Estimates for ideal, clean interfaces

We ran ML-r²SCAN+rVV10 on CoSi(110) [P213] deposited on MgSiAs2(100) [I-42d] (remark: this method failed a lab check: work of separation) and found that its work of separation per unit area is 1.62 J/m^2.

When the Mg(0001)/Sn-terminated Ti2SnC(0001) interface is calculated with ML-r²SCAN+rVV10 (remark: this method has passed no lab check, and failed one on pairs that react), the interface separation energy is 1.6 J/m^2.